* Co2Ir5Pd2 (space group C2/m): ML-r²SCAN plasma frequency ωp 3.96 eV
* Sr(111) on Al-terminated AlB2(10−14) (aluminium diboride type): ML-r2SCAN+rVV10 (remark: this method failed a lab check) reversible work per unit area to separate the interface into two free surfaces 1.83 J/m2